Estimates, from a fitted model

Columns: ML-estimated incompressibility [GPa]; ML-estimated highest zone-centre phonon frequency [cm⁻¹]; ML-estimated Debye characteristic temperature [kelvin]
CeSi2Hg4Se10: 39.4 457 169
FeMnP$_{0.9}$Si$_{0.1}$: 145 474 485
Rb$_{1.84}$K$_{0.16}$PbCl$_6$: 12.3 298 138
Rb$_2$SeI$_6$: 13.6 187 109
MgNi$_3$N: 159 573 342
Ni12W: 213 289 430
TiFe$_2$Ge: 197 298 569
SrCoGe$_3$: 76 260 310
Ta$_{0.0477}$Nb$_{4.7223}$Te$_4$: 81 243 255
Yb$_2$Zr$_2$O$_7$: 182 748 506
Sr$_3$Y$_4$V$_{10}$: 54 266 233
NdNiGe: 103 237 260
InO [Pm-3m]: 98 460 274
Tb3Mg4Ag3Sn5: 63 231 265
InAg: 68 145 175
SnSe$_3$: 27.1 253 182